Formula; Symmetry; Functional; Elastic tensor component C44 [GPa]
Y28Ag5Rh11 intermetallic; R-3m; ML-r2SCAN meta-GGA; 23
La8Sb4Te3S3; P-3m1; ML-r2SCAN meta-GGA; 43
Mn2Pt9Zn intermetallic; I-43m; ML-r2SCAN meta-GGA; 96
Ca12Zn6Bi; Im-3; ML-r2SCAN meta-GGA; 17
Au2ZnGa3 intermetallic; P4/nmm; ML-r2SCAN meta-GGA; 22
cesium orthoarsenate; P63; ML-r2SCAN meta-GGA; 12
Mg2NiCu intermetallic; Fm-3m; ML-r2SCAN meta-GGA; 74
K6Ge2O7; P21/c; ML-r2SCAN meta-GGA; 21
CaSrPt8B2; P6/mmm; ML-r2SCAN meta-GGA; 44
Sc5Mg4Zr intermetallic; P4/mmm; ML-r2SCAN meta-GGA; 58
Ru2ZnAl intermetallic; Fm-3m; ML-r2SCAN meta-GGA; 135
ZrTe2Pd4; P3m1; ML-r2SCAN meta-GGA; 18
ordered Mo0.3W0.7; C2/m; ML-r2SCAN meta-GGA; 152
KMnCrF6; P-31c; ML-r2SCAN+U+rVV10; 13
Zr4Co3Ni6Ge6 (zirconium cobalt nickel germanide); C2/m; ML-r2SCAN meta-GGA; 94
Ni3AgSn6 intermetallic; R-3m; ML-r2SCAN meta-GGA; 38
Zr2Ni2Cu2ZnAl; P-4m2; ML-r2SCAN meta-GGA; 58
Cd4CuO5 (cadmium copper oxide); I4; ML-r2SCAN meta-GGA; 54
ordered MgSe0.75S0.25; Pmn21; ML-r2SCAN+rVV10; 17
La2ErS3 (lanthanum erbium sulfide); P-3m1; ML-r2SCAN meta-GGA; 66
PrFe2B2 (praseodymium iron boride); Fddd; ML-r2SCAN meta-GGA; 66
Zr3Rh2Ga4; P-6; ML-r2SCAN meta-GGA; 90
ScZr2Cu2; P4/mbm; ML-r2SCAN meta-GGA; 40
Y10Ta3As3; P-62m; ML-r2SCAN+rVV10; 47
Ta5Cr4Co intermetallic; P4/mmm; ML-r2SCAN meta-GGA; 68
BaAu3Sb (barium gold antimonide); Cmcm; ML-r2SCAN meta-GGA; 17
Ta4CN3; P-3m1; ML-r2SCAN meta-GGA; 204
EuFe2 intermetallic; Imma; ML-r2SCAN meta-GGA; 28
Hf2Pd3Zn intermetallic; P4mm; ML-r2SCAN meta-GGA; 66
PrTc2Ge2 (praseodymium technetium germanide); I4/mmm; ML-r2SCAN meta-GGA; 54
Ca4Ga3Cu8Pd intermetallic; Pmm2; ML-r2SCAN meta-GGA; 32
Pm8MnHg2MoS8; P-42m; ML-r2SCAN+rVV10; 28